Learned estimates of DFT results for known or invented materials (not calculations):

Q: What does ML-HSE06 + SOC give for the CdS/AlAsP (P fraction 0.375) heterojunction, coherently strained to (110)-oriented ZnSe0.375Te0.625 (remark: this method failed a lab check)?
A: The conduction band offset (AlAs0.625P0.375 relative to CdS) is 0.63 eV.

Task: estimate the ML model of a dielectric-dependent hybrid + SOC result for Ba0.5Pb0.5Zr0.25Hf0.75O3/SrHfO3 on BaTiO3(001) (remark: this method failed a lab check).
Answer: valence band offset (Ba0.5Pb0.5Zr0.25Hf0.75O3 relative to SrHfO3) 0.94 eV